- TiC(100)/monolayer MoSSe (S side down) contact: ML-r2SCAN+rVV10 with HSE06 band edges (remark: this method failed a lab check) n-type Schottky barrier height 0.4 eV
- Ir (No. 225), isolated Ga solute atom: ML-r²SCAN enthalpy of dissolution of the solute from its elemental form -0.5 eV
- CdMg7Se8 (No. 216), scandium substituting for magnesium: ML-HSE (remark: further charges may be stable) E(0/-1) - E_VBM 3.3 eV
- CoVS4 in bilayer form: ML-r2SCAN+rVV10 (remark: this method failed a lab check) work of separation 0.38 J m⁻²